Estimated by a model fitted to DFT

## palladium (001) on TiAl-terminated Ti3AlC (001)
ML-r2SCAN+rVV10 results
remark: this method has passed no lab check, and failed one on pairs that react
work of separation: 4.51 J/m²

## indium germanate (010) covered by SrSn (010)
ML-r2SCAN+rVV10 results
remark: this method failed a lab check: work of separation
work of separation: 1.89 J/m²

## indium (101) covered by yttrium phosphide (100)
ML-r2SCAN+rVV10 results
work of separation: 0.89 J/m²

## gallium phosphide (100) covered by Sb2Te (0001)
ML-r2SCAN+rVV10 results
remark: this method failed a lab check: work of separation
work of separation: 0.44 J/m²

## sodium bromide (110) covered by A15 tungsten (110)
ML-r2SCAN+rVV10 results
remark: this method failed a lab check: work of separation
work of separation: 0.72 J/m²

## GeAsSe (001) covered by copper zinc germanium sulfide (001)
ML-r2SCAN+rVV10 results
work of separation: 0.5 J/m²

## magnesium (0001) on B-terminated rhenium diboride (0001)
ML-r2SCAN+rVV10 results
remark: this method has passed no lab check, and failed one on pairs that react
work of separation: 1.97 J/m²

## Fd-3m ZrMo2(100) on Fm-3m LaSb(100)
ML-r2SCAN+rVV10 results
work of separation: 2.18 J/m²